Estimates for ideal, clean interfaces

{"compound": "LaNi2(100) deposited on NbGa3(001)", "method": "ML-predicted r2SCAN+rVV10", "work of separation W_sep [J/m²]": 3.12}
{"compound": "Cu2SnTe3(010) deposited on YB2(10-10)", "method": "ML-predicted r2SCAN+rVV10", "work of separation W_sep [J/m²]": 1.95}
{"compound": "Be2C(111) deposited on Na2PtO2(011)", "method": "ML-predicted r2SCAN+rVV10", "work of separation W_sep [J/m²]": 0.77}
{"compound": "TbTe(100) deposited on TaAs(001)", "method": "ML-predicted r2SCAN+rVV10", "work of separation W_sep [J/m²]": 1.84}
{"compound": "Sb(0001) deposited on TaMoN(001)", "method": "ML-predicted r2SCAN+rVV10", "work of separation W_sep [J/m²]": 0.82}
{"compound": "Cu(111) deposited on Li(100)", "method": "ML-predicted r2SCAN+rVV10", "work of separation W_sep [J/m²]": 1.97}
{"compound": "TiGe2(111) deposited on TiSi2(010) [Fddd]", "method": "ML-predicted r2SCAN+rVV10", "work of separation W_sep [J/m²]": 2.76}
{"compound": "Pm-3m ScAl3(111) on R-3m CuAlO2(01-12)", "method": "ML-predicted r2SCAN+rVV10", "remark": "this method failed a lab check: work of separation", "work of separation W_sep [J/m²]": 1.27}
{"compound": "Pd7Se4(100) deposited on GeAsSe(001)", "method": "ML-predicted r2SCAN+rVV10", "remark": "this method failed a lab check: work of separation", "work of separation W_sep [J/m²]": 0.97}
{"compound": "interface between Tl(0001) and ZnTiO3(10−14)", "method": "ML-predicted r2SCAN+rVV10", "remark": "this method failed a lab check: a work of adhesion's change between two substrates", "work of separation W_sep [J/m²]": 0.59}
{"compound": "CaZn2As2(10-11) deposited on CuSbS2(001)", "method": "ML-predicted r2SCAN+rVV10", "work of separation W_sep [J/m²]": 0.6}
{"compound": "AuSn(0001) deposited on NiSb2(010)", "method": "ML-predicted r2SCAN+rVV10", "work of separation W_sep [J/m²]": 1.54}